Estimated by a model fitted to DFT

crystal & symmetry & case & functional & remark & result \\
\hline
β-trisilicon tetranitride & - & Mg-C pair ($\mathrm{Mg_{Si}}$–$\mathrm{C_{N}}$) & ML-DFT-HSE06 & shallow levels aren't counted & transition level above valence band (-2/-3) 3.81 eV \\
polar orthorhombic hafnium dioxide & Pca2$_{1}$ & Be-W pair ($\mathrm{Be_{i}}$–$\mathrm{W_{Hf}}$) & surrogate DFT-HSE06 & shallow levels aren't counted & transition level above valence band (-3/-4) 5.3 eV \\
alpha-aluminium oxide & R$\bar{3}$c & Ni-Re pair ($\mathrm{Ni_{i}}$–$\mathrm{Re_{Al}}$) & ML-DFT-HSE06 & shallow levels aren't counted & transition level above valence band (-1/-2) 7.22 eV \\
3C-carborundum & - & S-Be pair ($\mathrm{S_{C}}$–$\mathrm{Be_{Si}}$) & ML-estimated DFT-HSE06 & shallow levels aren't counted & transition level above valence band (+1/0) 0.15 eV \\
rutile TiO2 & P42/mnm & vacancy of Ti next to interstitial Cr & ML-predicted DFT-HSE06 & shallow levels aren't counted & transition level above valence band (+3/+2) 0.65 eV \\
cubic yttrium(III) oxide & - & N-Cl pair ($\mathrm{N_{O}}$–$\mathrm{Cl_{O}}$) & ML-DFT-HSE06 & shallow levels aren't counted & transition level above valence band (+4/+3) 1.06 eV \\
monoclinic ZrO2 & P21/c & I on O's site next to Na on Zr's site & estimated DFT-HSE06 & shallow levels aren't counted & transition level above valence band (0/-2) 1.88 eV \\
β-gallia & - & C-Si pair ($\mathrm{C_{i}}$–$\mathrm{Si_{Ga}}$) & ML-estimated DFT-HSE06 & shallow levels aren't counted & transition level above valence band (+2/+1) 2.88 eV \\
elemental silicon-I & - & Pt-Be pair ($\mathrm{Pt_{Si}}$–$\mathrm{Be_{Si}}$) & ML-DFT-HSE06 & shallow levels aren't counted & transition level above valence band (0/-1) 0.75 eV \\
wurtzite GaN & P63mc & In on Ga's site next to Si on N's site & estimated DFT-HSE06 & shallow levels aren't counted & transition level above valence band (+3/+1) 0.58 eV \\
hafnon (hafnium orthosilicate) & - & Sc-Mg pair ($\mathrm{Sc_{Si}}$–$\mathrm{Mg_{Hf}}$) & surrogate DFT-HSE06 & shallow levels aren't counted & transition level above valence band (+1/0) 0.45 eV \\
bixbyite In2O3 & Ia-3 & Ag on In's site next to Be on In's site & ML-DFT-HSE06 & shallow levels aren't counted & transition level above valence band (-1/-2) 1.88 eV \\
wurtzite zinc(II) oxide & P6$_{3}$mc & Na-C pair ($\mathrm{Na_{Zn}}$–$\mathrm{C_{O}}$) & surrogate DFT-HSE06 & shallow levels aren't counted & transition level above valence band (+5/+4) 0.44 eV \\
HfZrO$_{4}$ (hafnium zirconate) & Pc & vacancy-Al pair ($\mathrm{V_{Hf}}$–$\mathrm{Al_{Zr}}$), compositionally ordered alloy & surrogate DFT-HSE06 & shallow levels aren't counted & transition level above valence band (-1/-3) 1.89 eV \\
zinc-blende BN & - & O atom occupying a N lattice site next to a Zn atom occupying a B lattice site & surrogate DFT-HSE06 & shallow levels aren't counted & transition level above valence band (+1/0) 0.12 eV \\
zinc-blende aluminium arsenide & F$\bar{4}$3m & Fe-Hf pair ($\mathrm{Fe_{i}}$–$\mathrm{Hf_{Al}}$) & ML-DFT-HSE06 & shallow levels aren't counted & transition level above valence band (+1/0) 1.83 eV \\